Calculated results with some random noise added

wurtzite ZnO (space group P63mc), S on O's site next to S on O's site / approximate HSE06 / binding energy of the complex ((S_O–S_O)^× from S_O^× + S_O^×, energy cost of separating the pair) -0.26 eV
alpha-Al2O3 (space group R-3c, #167), pair made of a lanthanum atom occupying an aluminum lattice site and a carbon atom occupying an aluminum lattice site / approximate HSE06 / binding energy of the complex ((C_Al–La_Al)^× from C_Al^× + La_Al^×, energy cost of separating the pair) 1.23 eV
2H-MoS2 (space group P63/mmc), P on S's site next to Ta on Mo's site / approximate HSE06 / binding energy of the complex ((P_S–Ta_Mo)^× from P_S′ + Ta_Mo′ + 2 h⁺, energy cost of separating the pair) 0.37 eV
4H-SiC, pair made of a magnesium atom occupying a silicon lattice site and an arsenic atom occupying a silicon lattice site / approximate HSE06 / binding energy of the complex (Fermi energy at the valence band edge, energy cost of separating the pair) -0.26 eV